Estimates, from a fitted model

# ML-estimated energy gap [eV]; ML-estimated enthalpy of formation [eV/atom]; ML-estimated bulk modulus B [GPa]; ML-estimated Debye characteristic temperature [K]
Ag2Bi2Se3Cl2, 1.08, -0.49, 44, 160
Sm2Be2Si2O9, 6.95, -3.47, 160, 590
YbAsTeSe2, 0.66, -0.92, 42, 180
CsMn0.94Zn0.06P, 1.09, -0.61, 24, 200
Sr3Gd2(PS4)4, 3.26, -1.36, 39, 260
Ga1.01Cu0.5Se2.5, 1.40, -0.56, 43, 230
Rb3CrC6N1.5O4.5, 2.75, -0.92, 25, 240
SrCe1.88Pr0.12S4, 2.14, -2.45, 67, 290
Pb0.99Sn0.01Cl2, 4.34, -1.24, 33, 150
BaLi0.99Na0.01SbSe3, 1.68, -1.25, 29, 190
KTmO2, 6.08, -3.14, 90, 400
Sr2NiWS6, 0.97, -1.29, 61, 260
ZrMnO3, 3.77, -3.08, 160, 520
MgRh0.9Ga0.1Cl6, 1.98, -1.26, 21, 230
Sn3PS4Cl, 2.10, -0.51, 25, 200
SrNa4(BO3)2, 5.09, -2.51, 59, 440